tetragonal La2Zr2Mn8Ga17Ir (space group P-4m2, No. 115) by ML-r²SCAN -> reflectance at a wavelength of 650 nm 55.4 %
orthorhombic HfPdGa2 (space group Cmcm, No. 63) by ML-r²SCAN -> reflectance at a wavelength of 650 nm 53.7 %
monoclinic CaPdGe4 (space group P21/m, No. 11) by ML-r²SCAN -> reflectance at a wavelength of 650 nm 60.8 %
tetragonal Y2Al4SnIrPd5Au5 (space group I4/mmm, No. 139) by ML-r²SCAN -> reflectance at a wavelength of 650 nm 60.0 %
Ba2PdPt3Sn4 (space group P-4m2) by ML-r²SCAN -> reflectance at a wavelength of 650 nm 64.0 %
Sc5In7NiPd2Pt2 (space group P1) by ML-r²SCAN -> reflectance at a wavelength of 650 nm 55.3 %
L12 NiPd3 by ML-r²SCAN -> reflectance at a wavelength of 650 nm 73.7 %
tetragonal O2Pt4ZnGa3 (space group P-4m2, No. 115) by ML-r²SCAN -> reflectance at a wavelength of 650 nm 52.6 %
Y4Co3Al16 (space group P4/mmm) by ML-r²SCAN -> reflectance at a wavelength of 650 nm 54.6 %
orthorhombic Mn5Cu (space group Cmmm, No. 65) by ML-r²SCAN -> reflectance at a wavelength of 650 nm 49.6 %
cubic IrCoAlGe (space group F-43m, No. 216) by ML-r²SCAN -> reflectance at a wavelength of 650 nm 43.1 %
orthorhombic Ba3Si4 (space group Cmcm, No. 63) by ML-r²SCAN -> reflectance at a wavelength of 650 nm 35.2 %
tetragonal BaLa4Y5 (space group P4/mmm, No. 123) by ML-r²SCAN -> reflectance at a wavelength of 650 nm 59.1 %
MoSi (space group P-6m2) by ML-r²SCAN -> reflectance at a wavelength of 650 nm 47.5 %
tetragonal Ti2NbVFe2S2 (space group I4mm, No. 107) by ML-r²SCAN -> reflectance at a wavelength of 650 nm 55.1 %
orthorhombic PdNi4Ru (space group Cmmm, No. 65) by ML-r²SCAN -> reflectance at a wavelength of 650 nm 71.5 %
Ca4Si3Ni3Ge4Rh2 (space group Cc) by ML-r²SCAN -> reflectance at a wavelength of 650 nm 50.1 %
Sr3Ga8Cr3 (space group Immm) by ML-r²SCAN -> reflectance at a wavelength of 650 nm 54.9 %
cubic ErIr4Au (space group F-43m, No. 216) by ML-r²SCAN -> reflectance at a wavelength of 650 nm 68.0 %
trigonal YAuFe (space group P3m1, No. 156) by ML-r2SCAN+rVV10 -> reflectance at a wavelength of 650 nm 56.2 %
HfSc20Hg3Ir18Pd6 (space group Cmcm) by ML-r²SCAN -> reflectance at a wavelength of 650 nm 60.4 %
monoclinic Y2Rh2Zn (space group C2/c, No. 15) by ML-r²SCAN -> reflectance at a wavelength of 650 nm 51.9 %
tetragonal La2YPt2 (space group P4/mbm, No. 127) by ML-r²SCAN -> reflectance at a wavelength of 650 nm 58.3 %
tetragonal Sr2LaAuN (space group P4/mmm, No. 123) by ML-r2SCAN+rVV10 -> reflectance at a wavelength of 650 nm 30.4 %